Hf2NiCu3 (P4mm) was studied in ML-r²SCAN, where its width of the hyperbolic region equals 0.000 eV. Within ML-r²SCAN, Rh4AgGa12 (Im-3m) is found to have an interband part of Im ε(ω) at a photon energy of 1 eV of 36.5. Ge1 S5 Sc2 (Imm2) was studied in ML-r2SCAN and r2SCAN+rVV10, where its maximum polar LO phonon wavenumber equals 460 cm^-1. the MgCl$_2$(0001) (P$\bar{3}$m1)/Cu$_2$CdSiTe$_4$(001) (I$\bar{4}$2m) interface was studied in ML-r2SCAN+rVV10 with HSE06 band edges, where its conduction band discontinuity ΔE$_c$ (positive if higher in the film) equals 1.53 eV. La6SnP2Se3 (C2/m) was studied in ML-r2SCAN+rVV10, where its spectral reflectance R(λ) at 450 nm equals 28.0 %. Cd1 Hf1 N2 (P4/nmm) was studied in ML-HSE, where its predicted lowest direct bandgap equals 2.14 eV. Within ML-r²SCAN, a-Ca$_{78}$Si$_{22}$ (remark: a learned potential made the glass) is found to have an average coordination number Z of 11.7. Within ML-r2SCAN+rVV10, Ho6MnTi2 (P-62m) is found to have a B/G ratio of 1.87. F4 H12 Mg1 O2 P2 Si2 (C2) was studied in ML-r2SCAN+rVV10, where its predicted direct-gap volume deformation potential a$_V$ equals -0.18 eV. Ge2 La5 Y4 (P$\bar{1}$) was studied in ML-r²SCAN, where its DOS at the Fermi level equals 0.85 per eV per atom. Within ML-r2SCAN shifted to the HSE06 gap, K6 Mg1 O25 S1 Se6 (P2$_1$2$_1$2) is found to have an Abbe number of 52.7. Within ML-r²SCAN, Pd14 Sb8 Sn2 Ti5 (P4/nmm) is found to have a spectral reflectance R(λ) at 650 nm of 58.7 %.